Task: estimate the ML-r2SCAN+rVV10 result for P63/mmc GaS(0001) grown on P42/m La2Pd2O5(110).
Answer: dipole potential step across the interface 0.65 eV

Q: What does ML-DFT (r2SCAN) give for Sr2Mg [I4/mmm, no. 139]?
A: The transverse elastic wave velocity v_t is 1.98 km s⁻¹.